Approximate values: calculated results with some random noise added.

For the ΔEv (Si0.75Ge0.25 relative to Si) for the interface of Si0.75Ge0.25 grown on (001) silicon (remark: the alloy is an ordered stand-in), the approximate DFT-HSE06 value is 0.06 eV.
The approximate HSE06 with spin–orbit coupling value of the bulk-to-site segregation energy for Ga substituting for Ge in an amorphous Ti0.50(Si,Ge)0.50 contact film on Si0.5Ge0.5 (sample 3, site 13, 8 Ti and 1 Si neighbors) is -0.4 eV.
The table lists the approximate DFT-HSE06 Eb (positive means attraction) for Zn_Ga^{0} + V_Ga^{+} → (Zn_Ga–V_Ga)^{+} for the complex formed by a Ga-site vacancy and a Zn atom occupying a Ga lattice site (V_Ga–Zn_Ga) in beta-Ga2O3 (No. 12) (remark: Zn_Ga–v_Ga(+1) can rearrange into a lower defect; the host may rearrange around Zn_Ga–v_Ga(+1); Zn_Ga–v_Ga can rearrange into a lower defect; v_Ga(+1) can rearrange into a lower defect; the host may rearrange around v_Ga(+1); v_Ga can rearrange into a lower defect) as 0.81 eV.
Modelling diffusion of interstitial Sn in GaN (No. 186, wurtzite, +2 charge state) with approximate DFT-r2SCAN, one finds that the migration energy in the (0 0 1) plane is 1.12 eV.
For a system consisting of the phosphorus impurity occupying silicon site 1 in plane 4, surrounded by 4 Si, at an amorphous Ti0.50Si0.50 contact on silicon (sample 3), the approximate r²SCAN (Ansatz, on VASP's structure) bulk-to-site segregation energy is about -0.02 eV.
For the ΔEm for 3D migration for Zn migration by the vacancy mechanism in AlAs (F-43m, zinc-blende, on Al's site, paired with a vacancy of Al, charge -4) (remark: The guest and the vacancy have formal charges of one sign, so they may repel, and be kept together only by the definition), the approximate DFT-r2SCAN value is about 1.8 eV.
The minimum computed energy of the pair at 3.43 Å relative to the pair at its shortest separation (total charge +2) obtained with approximate DFT-r2SCAN for the complex formed by an O-site vacancy and an Y atom occupying an Al lattice site (V_O–Y_Al) in corundum (Al2O3) is about 1.04 eV.
The approximate r²SCAN (Ansatz, on VASP's structure, k points: 3) functional places the ΦBn shift for C for Si in the film (site 12, with 8 Ti and 1 Si as neighbours) at a contact of amorphous Ti0.50Si0.50 on Si, sample 18 at 0.1 eV.
What does approximate DFT-r2SCAN give for the Q (diffusion) of vacancy-assisted diffusion of substitutional Cu on Co sites in Co (No. 194, hcp)? 2.96 eV.
In the approximate DFT-r2SCAN description of vacancy-assisted diffusion of substitutional S on Se sites in ZnSe (No. 216, zinc-blende, +2 charge state), the ΔEm for 3D migration is about 1.4 eV.
Within approximate r²SCAN+rVV10 with HSE06 band edges, the p-type SBH for cubic MgAg(110) on orthorhombic Ag2GeS3(100) (remark: this method failed a lab check: a barrier's change between two metals on one substrate) comes to about 1.15 eV.
System: the complex formed by an O-site vacancy and an Al atom occupying a Ga lattice site (V_O–Al_Ga) in InGaZnO4 (No. 10, ordered alloy structure); functional: approximate DFT-r2SCAN; metastable E(0/+) - E_VBM: about 1.44 eV.
The approximate r²SCAN+rVV10 with HSE06 band edges number for the n-type SBH of orthorhombic Ag3Sn(100) on cubic InP(110) (remark: this method failed a lab check: a barrier's change between two metals on one substrate) is 0.24 eV.
